Ce2Pt2Ga (space group C2/c)
functional: ML-r2SCAN
modulus of rigidity: 30.1 GPa

KRh₂O₆ (space group P1̄)
functional: ML-r2SCAN
modulus of rigidity: 32.9 GPa

TiZnOs6 (space group P-6m2)
functional: ML-r2SCAN
modulus of rigidity: 123 GPa

SrBa2F8 (space group P-31c)
functional: ML-r2SCAN
modulus of rigidity: 22.4 GPa